To the reader: each result here is what a machine-learned model estimates the named functional would give, not a calculation or measurement. Some random noise has been added.

According to ML-predicted r2SCAN, the interfacial segregation energy for the Na_i defect sitting between the CoSi film and the Ge(001) surface (remark: an idealized interface) equals -1.9 eV.
ML-predicted r2SCAN+rVV10 | the In(101)-on-Nb-ended aluminium diboride-type NbB2(0001) interface carrying F at a dose of 4.0e14 cm^-2 (remark: this method has passed no lab check, and failed one on pairs that react) | impurity-modified work of separation | about 2.3 J/m2
Q: What is the ML-predicted r2SCAN+rVV10 work of adhesion (energy per area to part the interface into relaxed surfaces, leaving the impurity where the energy is lower) for W(110) on Sr-ended SrVO3(001) (cubic perovskite structure) with B at an areal density of 6.9 nm^-2 trapped beneath the film (remark: this method has passed no lab check, and failed one on pairs that react)? A: about 1.9 J/m2.
For HfC(001) (rock salt structure) covered first with S at 14.0 atoms per nm² and then with Al3Sc(111) (remark: this method has passed no lab check, and failed one on pairs that react), the work of separation (relaxed separated slabs minus the joined interface, per unit area, with the impurity on its preferred side) expected from ML-predicted r2SCAN+rVV10 is 2.2 J/m².
ML-predicted HSE06 pair binding energy (energy of the isolated neutral defects minus that of the neutral pair) for the Au-on-Si substitution next to Re substituting for Si in SiGe, ordered as zinc blende (the real alloy is random): 0.5 eV.
The ML-predicted r2SCAN number for the dopant segregation energy (best interface site relative to the semiconductor interior, negative if the interface is preferred) of an interface between Er5Si3 and Si(001) containing an interstitial Ni atom (remark: an idealized interface) is -1.7 eV.
In this work, the work of separation after relaxation for a film of Rh(001) on fluorite-type ThO2(111) with 4.6 atoms/nm² of F at the interface (remark: this method failed a lab check: a work of adhesion's change between two substrates) at the ML-predicted r2SCAN+rVV10 level is 1.52 J/m2.
If you need the neutral-pair binding energy (positive when the pair is more stable than its separate neutral parts) for silicon containing an extra Mo atom between lattice sites and an extra Ag atom between lattice sites as nearest neighbours, ML-predicted HSE06 gives 0.69 eV.
With ML-predicted r2SCAN, the best-site segregation energy (interface minus semiconductor interior) for In substituting for Ge at the interface of Ge(110) with an overlayer of ErSi (CrB type) (remark: an idealized interface) is -0.5 eV.
ML-predicted r2SCAN | the Ni3Ge (Cu3Au type)/Si(111) heterointerface hosting Pd at an interstitial site (remark: an idealized interface) | interfacial segregation energy | about -1.22 eV
With ML-predicted HSE06, the pair dissociation energy (energy needed to split the neutral pair into isolated neutral defects) for a substitutional Sc atom immediately neighbouring Cl on a host lattice site in silicon is 3.0 eV.
The ML-predicted r2SCAN relaxed interfacial work of separation for Rh(111) bonded to delafossite-type PdCoO2(01-12) with 11.6 B atoms per square nanometre in between (remark: not checked against measurements) is 2.20 J/m2.
The value we adopt for the ML-predicted r2SCAN bulk-to-interface transfer energy (dopant energy at the best interface site minus that in the semiconductor) of the B-on-Ge substitution located at the Ge(110)/TaC boundary (remark: an idealized interface) is -0.02 eV.
We consider one P atom in place of a host Ge atom at the boundary between Ge(111) and a film of Ag (remark: an idealized interface), for which the ML-predicted r2SCAN segregation energy per dopant atom is about -1.3 eV.
If ML-predicted HSE06 is used for 4H-SiC containing the Ba-on-Si substitution and H at an interstitial site as nearest neighbours, the resulting neutral complex binding energy is 2.1 eV.
The value we adopt for the ML-predicted r2SCAN relaxed work of separation (impurity left on the energetically preferred surface) of the Au(001)/rhenium diboride-type ReB2(10-10) interface after the addition of H at 1/2 monolayer coverage (remark: not checked against measurements) is 1.58 J/m².
Method: ML-predicted r2SCAN; property: dopant segregation energy (best interface site relative to the semiconductor interior, negative if the interface is preferred); structure: As on a host lattice site at the junction of amorphous Zr0.7La0.3O1.85 and Si(001) (remark: an idealized interface; a learned potential made the glass); value: -0.49 eV.
